Approximate values: calculated results with some random noise added.

Our approximate r2SCAN estimate of the transition level above valence band (+4/+3) for a pair made of C on the O site and In on the Ga site in monoclinic gallium oxide (remark: C_O–In_Ga(+4) may not be converged) is 1.6 eV.
Within the approximate r2SCAN approximation, the top of the highest hop in which the guest moves for N-vacancy-assisted migration of N-site As in rock-salt zirconium nitride takes the value 3.7 eV.
The value we adopt for the approximate dielectric-dependent hybrid + SOC electron barrier from the first layer into the second of the Na0.5Ag0.5NbO3–LaGa0.5In0.5O3 heterointerface, (001) orientation, at the in-plane lattice constant of KTa0.25Nb0.75O3 (remark: this method failed a lab check: barrier for electrons) is about 1.92 eV.
Evaluating the conduction offset (film less substrate) for the hexagonal MoS2(0001)/β-PbF2(111) heterointerface with approximate r2SCAN+rVV10 with HSE06 band edges gives about -2.20 eV.
The entry for the hydrogen interstitial at the interface between Al0.25Ga0.75N and the GaN(0001) substrate (2.85×10¹⁴ per cm²) records the approximate HSE06 energy relative to the main interface site (as an interstitial, in the interior of GaN) as about -0.03 eV.
Here the shift of the electron barrier for As_i in the a-Ti0.50(Si,Ge)0.50 layer of a contact to Si0.5Ge0.5 (site 3, coordination 3 Ti + 2 Ge + 2 Si, sample 17) is given by approximate r2SCAN (VASP, relaxed, force limit: 0.01) as 0.11 eV.
According to approximate r2SCAN, the segregation energy at the deepest site for Zn solute in hcp Co at 400 K equals about 0.0 eV.
When a pair made of Ca on the Hf site and Ca on the Hf site in monoclinic hafnium oxide (P21/c, No. 14) is treated with approximate r2SCAN, the lowest energy found relative to the nearest pair (charge -4, 4.54 Å apart) is -0.16 eV.
The metastable transition level above valence band (+2/+1) that approximate r2SCAN assigns to Si on Al's site next to Te on As's site in zinc-blende AlAs (F-43m) is about 1.3 eV.
For reference, the approximate r2SCAN+rVV10 work of separation for AlB2-type YSi2(10-11)/orthorhombic Sb2S3(100) (remark: this method failed a lab check: work of separation) is about 0.40 J/m².
In this work, the migration barrier (in all three dimensions) for In diffusing interstitially in tetragonal strontium titanate (q = +3) at the approximate r2SCAN level is about 0.24 eV.
In this work, the segregation energy from the bulk for Al for Ge in the film (site 13, with 8 Ti and 1 Si as neighbours) at a contact of amorphous Ti0.50(Si,Ge)0.50 on Si0.5Ge0.5, sample 3 at the approximate r2SCAN (VASP, unrelaxed, k points: 4) level is 0.00 eV.
We report the approximate r2SCAN with HSE06 band edges electron barrier for a La3Te4/InAlAs2(001) Schottky junction (remark: this method failed its lab check) as about 0.61 eV.
The value we adopt for the approximate HSE06 + SOC electron barrier from the first layer into the second of the InGaSb (31.25% In)–InAlAs (93.75% In) heterointerface, (001) orientation, at the in-plane lattice constant of GaSb is about -0.5 eV.
The approximate r2SCAN data give the metastable transition level above valence band (+1/0) for a pair made of Sn on the Ga site and Te on the As site in GaAs (gallium arsenide) as about -0.02 eV.
Here the segregation energy (from the interior of Ge) for Te in place of Ge or Si at the interface of Si0.5Ge0.5 on Ge(001) (0.78×10¹⁴ per cm²) (remark: the alloy is an ordered stand-in) is given by approximate r2SCAN as -0.15 eV.
For the transition level above valence band (0/-1) for Mg on Zn's site next to a vacancy of Zn in wurtzite ZnO (P63mc), the approximate r2SCAN value is about -0.31 eV.
If approximate HSE06 is used for a pair made of Al on the Si site and Ti on the Si site in beta-silicon nitride (P63/m, No. 176), the resulting binding energy (positive if they attract) (Fermi level at mid-gap) is 0.1 eV.
